Calculated results with some random noise added

Task: estimate the approximate HSE06 result for a nearest-neighbor pair of N substituting for O and Lu on the Hf site in monoclinic HfO2 (remark: the host may rearrange around Lu_Hf–N_O(+4); the host may rearrange around Lu_Hf–N_O(+3)).
Answer: +4/+3 transition level relative to the CBM (downward) 5.36 eV